* a-Ti0.68Zr0.19Al0.13O1.935: ML-DFT-r2SCAN (remark: a learned potential made the glass) total dielectric constant (electronic + ionic) 25.9
* a-Ge0.27Si0.27Te0.46: ML-DFT-r2SCAN (remark: a learned potential made the glass) total dielectric constant (electronic + ionic) 17.6
* Ti0.68Ge0.1Si0.22 metallic glass: ML-DFT-r2SCAN (remark: a learned potential made the glass) total dielectric constant (electronic + ionic) 17.6
* amorphous Si45B21Ti19Cr15 oxide: ML-DFT-r2SCAN (remark: a learned potential made the glass) total dielectric constant (electronic + ionic) 6.20
* amorphous 75.8HfO<sub>2</sub>-20.5La<sub>2</sub>O<sub>3</sub>-3.7Sc<sub>2</sub>O<sub>3</sub> (mol%): ML-DFT-r2SCAN (remark: a learned potential made the glass) total dielectric constant (electronic + ionic) 21.2
* amorphous Sn44Al34Sb22 oxide: ML-DFT-r2SCAN (remark: a learned potential made the glass) total dielectric constant (electronic + ionic) 12.7
* a-Zr–H (90 at.% Zr and 10 at.% H, density 2.199 g/cm³): ML-DFT-r2SCAN (remark: a learned potential made the glass) total dielectric constant (electronic + ionic) 16.6
* a-W0.72Hf0.14Ti0.14O2.72: ML-DFT-r2SCAN (remark: a learned potential made the glass) total dielectric constant (electronic + ionic) 11.9
* a-C0.09N0.26Te0.38H0.27 (density 2.202 g/cm³): ML-DFT-r2SCAN (remark: a learned potential made the glass) total dielectric constant (electronic + ionic) 18.0
* amorphous Ga42In38Zr20 oxide: ML-DFT-r2SCAN (remark: a learned potential made the glass) total dielectric constant (electronic + ionic) 15.6
* a-Al0.63Zr0.29Bi0.08O1.645: ML-DFT-r2SCAN (remark: a learned potential made the glass) total dielectric constant (electronic + ionic) 14.2
* amorphous hafnium silicon oxynitride (Si/(Hf+Si) = 0.44, N/(N+O) = 0.47): ML-DFT-r2SCAN (remark: a learned potential made the glass) total dielectric constant (electronic + ionic) 15.3
* amorphous Ge37S27Te36: ML-DFT-r2SCAN (remark: a learned potential made the glass) total dielectric constant (electronic + ionic) 17.1
* amorphous Ta48Mg28Ge15Zr9 oxide: ML-DFT-r2SCAN (remark: a learned potential made the glass) total dielectric constant (electronic + ionic) 15.2
* a-Si0.69Se0.31: ML-DFT-r2SCAN (remark: a learned potential made the glass) total dielectric constant (electronic + ionic) 10.1
* amorphous Al74Se21Mg5 oxide: ML-DFT-r2SCAN (remark: a learned potential made the glass) total dielectric constant (electronic + ionic) 9.0
* amorphous Zn53Al21Sn19La7 oxide: ML-DFT-r2SCAN (remark: a learned potential made the glass) total dielectric constant (electronic + ionic) 13.6
* amorphous 92.5SiO<sub>2</sub>-7.5La<sub>2</sub>O<sub>3</sub> (mol%): ML-DFT-r2SCAN (remark: a learned potential made the glass) total dielectric constant (electronic + ionic) 5.91
* amorphous Al65Si21Sc14 oxide: ML-DFT-r2SCAN (remark: a learned potential made the glass) total dielectric constant (electronic + ionic) 8.6
* amorphous Si58Y42 oxide: ML-DFT-r2SCAN (remark: a learned potential made the glass) total dielectric constant (electronic + ionic) 9.5
* a-Sn0.48Al0.39Ge0.13O1.805: ML-DFT-r2SCAN (remark: a learned potential made the glass) total dielectric constant (electronic + ionic) 11.9
* amorphous Hf63Si19Mo18 oxide: ML-DFT-r2SCAN (remark: a learned potential made the glass) total dielectric constant (electronic + ionic) 14.0
* a-Si0.11C0.66O0.1H0.13 (density 2.649 g/cm³): ML-DFT-r2SCAN (remark: a learned potential made the glass) total dielectric constant (electronic + ionic) 11.4
* a-Sc0.61In0.24Si0.15O1.575: ML-DFT-r2SCAN (remark: a learned potential made the glass) total dielectric constant (electronic + ionic) 16.1